Values estimated by a neural network for known or invented materials (not simulated directly).

compound  symmetry  system  functional  remark  result
Pd2CuSn  Fm-3m  -  ML-DFT-r2SCAN  -  bare plasma frequency ωpl 7.79 eV
Tl (0001) on TiSi (210) (FeB structure)  -  -  ML-r2SCAN+rVV10  this method failed a lab check  work of separation 1.19 J m-2
crystalline Ta3WC4 on amorphous Al2O3 with 4.5 O/nm² between them  -  -  ML-DFT-r2SCAN  a learned potential made the glass; this method failed a lab check  gate electrode EWF 5.38 eV
monoclinic CuNbO3 (110) grown on orthorhombic YF3 (010)  -  -  ML-r2SCAN+rVV10 with HSE06 band edges  -  hole barrier from the film into the substrate 4.62 eV
Ta-Si-Nb-O glass (cation ratio Ta:Si:Nb = 47:42:11)  -  -  ML-DFT-r2SCAN  a learned potential made the glass  static dielectric constant 10.3
MnAl2TeO8(061) surface  Cmmm, #65  from the bulk band edges  ML-r2SCAN+U  -  ionization potential 7.76 eV
Fe (110)/ML PtSe2 junction  -  -  ML-r2SCAN+rVV10 with HSE06 band edges  this method failed a lab check  φBn 1.15 eV
α-Ga2O3 (0001) with a Ti5Ge3 overlayer  -  -  ML-DFT-r2SCAN  -  γ_int -2.89 J m-2
Cs2NaAsO4  P21  -  ML-DFT-r2SCAN  -  shear elastic modulus 14.0 GPa
magnesium metatitanate (MgTiO3)  R3c, #161  substitutional silver impurity at the magnesium site, defect formation energy minimized over growth conditions  ML-r2SCAN with HSE06 band edges  further charges may be stable  formation energy with the Fermi level at midgap 1.84 eV
Sc4N4Bi  R-3m, #166  -  ML-DFT-PBEsol  -  predicted bandgap 0.00 eV
ZnIn3AsSe4  R3m  (12-32) surface  ML-DFT-r2SCAN  -  ionization potential 5.70 eV
NaPt4P3  P4/mmm, #123  -  ML-DFT-r2SCAN  -  bulk modulus B0 146 GPa
Be3MnS4  P31m, #157  temperature: 300  ML-r2SCAN+rVV10  -  mean κ_lat at room temperature with no phonon–isotope scattering (r2SCAN phonon BTE) 29.5 W/m·K
interface of InAsP (P content 68.75%) with AlGaSb (Al content 37.5%), pseudomorphic on InAs(001)  -  -  ML-HSE06 + spin-orbit coupling  this method failed a lab check  electron barrier from the first layer into the second layer 0.94 eV
Bi3YO6  Cmc21  (010) surface, from the bulk band edges  ML-r2SCAN+U  -  ionization potential 5.83 eV